Approximate values: calculated results with some random noise added.

Q: What is the approximate r²SCAN minimum energy found with respect to the nearest pair for charge -1 and defect–defect distance 3.89 Å for the Al–C complex (AlSi–CSi) in β-trisilicon tetranitride? A: 0.3 eV.
Here the minimum energy found with respect to the nearest pair for charge -2 and defect–defect distance 3.94 Å for the N–N complex (NO–NO) in hexagonal lanthanum sesquioxide (remark: a level of N_O–N_O may be missing) is given by approximate r²SCAN as -0.05 eV.
As for the Ge–In complex (GeGa–InGa) in wurtzite gallium mononitride, the minimum energy found with respect to the nearest pair for charge +1 and defect–defect distance 4.5 Å with approximate r²SCAN comes out at about 0.09 eV.
Density functional theory with approximate r²SCAN puts the minimum energy found with respect to the nearest pair for charge -3 and defect–defect distance 4.92 Å for the Ca–N complex (CaHf–NO) in monoclinic hafnium(IV) oxide (P2_1/c) at about -0.7 eV.
Approximate r²SCAN predicts the minimum energy found with respect to the nearest pair for charge +2 and defect–defect distance 4.44 Å for the Cl–Cl complex (ClS–ClS) in 2H-tungsten(IV) sulfide (remark: Cl_S–Cl_S(+2) has its parts in two layers) to be 0.3 eV.
